A fitted model's guesses for real and hypothetical materials (not simulated directly)

1L-α-In2Se3 (tetrahedral In down)/Ag(110) interface by ML-r2SCAN+rVV10 → Wad (unrelaxed) 0.6 J/m^2
Ta (space group Im-3m), dilute Y solute by ML-DFT-r2SCAN → ΔH_sol (elemental solute reference) 2.1 eV